A fitted model's guesses for known or invented materials (not calculations)

Calculations on CCs2O3Os in Immm with ML-r2SCAN meta-GGA yield a bulk modulus of 28.5 GPa.